These calculated values have been blurred a little, so none is exact

β-Si3N4, complex of the B-on-Si substitution and one C atom in place of a host Si atom at nearest-neighbour separation by approximate HSE06 → transition level above valence band (0/-1) 1.62 eV
germanium, V_Ge-H_i complex by approximate HSE06 (remark: at or just beyond a band edge in HSE06) → +1/0 ionization level above the VBM 0.22 eV